Surrogate-model predictions for known or invented materials:

Compound  Symmetry  Method  Result
Mn4SiS6  Cc  ML-r2SCAN+rVV10 and r2SCAN  polaron effective mass mp* (holes) 2.45 m_0
Gd2Nb3CuI2O15  P21/c  ML-hybrid DFT (HSE06)  double refraction 0.184